Approximate values: calculated results with some random noise added.

The predicted charge-state transition level (0/+) referenced to the VBM for the C_N–V_N pair in AlN, using approximate PBE0, is about 2.26 eV.
Property: barrier height Φ_Bp; system: a NbH2 contact on AlGaN2(0001) (remark: this method failed its lab check); approximate r2SCAN with HSE06 band edges value: 2.0 eV.
Turning to the C_Ge–N_Ge pair in Ge, the approximate DFT-r2SCAN charge-state transition level (2-/-) referenced to the VBM amounts to 0.21 eV.
The rigid work of separation that approximate DFT-r2SCAN assigns to crystalline AgHf on amorphous Al2O3 with 2 O/nm² between them (remark: a learned potential made the glass) is 2.1 J/m².
